hexagonal magnesium(0001)/tetragonal copper aluminum disulfide (101) contact; ML-r²SCAN+rVV10 with HSE06 band edges (remark: this method failed a lab check); n-type barrier height: 1.4 eV
AuCs6H5 (C2/m); ML-r²SCAN and r²SCAN+rVV10; ε_inf: 3.2
cubic barium zirconate (110) on top of tetragonal tin dioxide (100); ML-r²SCAN+rVV10 (remark: this method failed a lab check); work of separation per unit area: 1.8 J/m2
Lu5S7 (C2/m); ML-r²SCAN; formation energy: -2.3 eV atom⁻¹
Al2Ba3S4Se4(0 0 1) (Pnnm), from the bulk band edges; ML-r²SCAN; ionization potential: 5.0 eV
LaMn4SrTa4 (Fmmm); ML-r²SCAN; predicted energy band gap: 0.0 eV
M'-type O4TaTb, N substitutional on O; ML-r²SCAN with HSE06 band edges (remark: further charges may be stable; 4f levels left out); ε(0/+) − E_v: 1.7 eV
CaLi2Zn3(11-20) (P6/mmm); ML-r²SCAN; surface energy: 0.8 J/m2
As2Cu2Mg3O10 (P-1); ML-r²SCAN+U and HSE06; ε_s: 8
junction between β-(In0.125Ga0.875)2O3 and β-(Al0.625Ga0.375)2O3 on β-Ga2O3(001); an ML model of a dielectric-dependent hybrid+SOC (remark: this method failed a lab check); valence band offset of β-In0.25Ga1.75O3 with respect to β-Al1.25Ga0.75O3: 0.2 eV
Cu7Ge4La3Ni9Pd3(0 1 1) (Pm); ML-r²SCAN; energy of hydrogen adsorption with the regularized-restored SCAN (r²SCAN) functional: -0.8 eV
GeRu3Si(1 1 1) (Pm-3m); ML-r²SCAN; E_vac − E_F: 4.9 eV